Estimates, from a fitted model

For each compound: ML-estimated modulus of compression [GPa]; ML-estimated volume per atom [Å³ per atom]; ML-estimated formation enthalpy [eV/atom]
Ca0.87Sr0.13Co1.9As2: 64, 16.9, -0.64
Na2MnBr6: 16, 29, -1.27
TlV3W2O12: 90, 12.9, -2.26
SmTaTe4Pd3S4: 49, 23, -0.79
Be5Ni: 140, 8.2, -0.23
AgI6Nb: 13, 37, -0.45
Ti2PbN: 140, 15.1, -1.03
Nb0.8Mo0.2B2: 290, 8.9, -0.67
Os0.59Ru0.41: 380, 13.8, -0.03
Os3Ga: 310, 14.1, 0.07
RbSe (space group Fm-3m): 16, 40, -1.09
MnFe2: 140, 12.1, -0.02
Mg0.94Ni1.06SiO4: 150, 9.9, -2.60
Zn2.1O0.9Tb1.1C1.8: 130, 13.0, -0.93
Hf2B3: 240, 11.0, -1.02
NdMg2Bi2 (space group P-3m1, No. 164): 42, 30, -0.65
Ge0.96Sb0.04S2.03H0.06: 19, 25, -0.40
Si3P4: 69, 19.0, -0.23
Ti(CoGe)6: 180, 12.9, -0.30
ordered Ga0.5Al0.5Ag: 90, 16.8, -0.08
Al4SiO8: 190, 10.2, -3.39
LaCdCu2: 63, 20, -0.20
Si4W: 180, 14.0, -0.22
K5Sb2TeF13: 23, 18.1, -2.62